Machine-learning estimates, not calculations

Crystal & Theory & Remark & Work of separation [J/m²] \\
\hline
Ta(110) on Pb-ended PbTiO3(100) (tetragonal perovskite structure) & ML-estimated r²SCAN+rVV10 & this method failed a lab check: a work of adhesion's change between two substrates & 1.58 \\